compound	space group	theory	remark	result
monolayer GaTe on VN(100)	-	ML-r2SCAN+rVV10 with HSE06 band edges	this method failed a lab check	electron barrier 0.41 eV
Ge1 Pb2 Te4	P21/m	ML-r2SCAN meta-GGA	-	estimated band gap 0.49 eV
amorphous Si6Ti49Se45	-	ML-r2SCAN+rVV10	a learned potential made the glass	formation energy -0.95 eV/atom
MgSi(TeO4)3	R3c	ML-r2SCAN meta-GGA	-	static dielectric constant 9.8
Cu6MoO8	Pm-3	ML-r2SCAN+U	-	hole mass 2.59 m_e
amorphous HfSiO4–Au3Cr interface, with 2 O/nm² at the interface	-	ML-r2SCAN meta-GGA	a learned potential made the glass; this method failed a lab check	effective work function 5.27 eV
amorphous Mg40Al39Ti16Si5 oxide	-	an ML model of a learned potential	-	density 3.11 g/cm³
(10-14) Al1 Na1 Te2 surface	R-3m	ML-r2SCAN meta-GGA	-	surface energy 0.18 J/m²